Approximate values from a learned model (not simulated directly):

| Compound | Symmetry | Case | Method | Surface energy σ [J/m²] |
|---|---|---|---|---|
| tetragonal LaYMn2Si2 | No. 99 | (102) facet | ML-GGA-PBEsol | 1.45 |
| Zr2Ni3 | C2/m | (13-1) surface | ML-r²SCAN | 2.00 |
| tetragonal AgCd2GaTe4 | No. 82 | (110) facet | ML-r²SCAN | 0.31 |
| tetragonal SrCuZnGe2 | No. 119 | (001) facet | ML-GGA-PBEsol | 1.10 |
| monoclinic RbNa3Hg | No. 11 | (10-3) facet | ML-r²SCAN+rVV10 | 0.24 |
| orthorhombic Be4Sn15Pd2Au18 | No. 51 | (011) facet | ML-r²SCAN | 0.68 |
| ScTiGa4 | F-43m | (110) surface | ML-r²SCAN | 1.14 |
| orthorhombic PdCuGe | No. 62 | (210) facet | ML-r²SCAN | 0.97 |